Machine-learning estimates, not calculations

We ran ML-predicted HSE06 on a nearest-neighbor pair of an extra, interstitial O atom and Te substituting for O in monoclinic HfO2 and found that its neutral-state association energy is 2.15 eV.
When substitutional Cr on the Si sublattice diffusing with a Si vacancy in the +1 charge state in SiC (3C) is calculated with estimated r2SCAN, the migration enthalpy is 5.82 eV.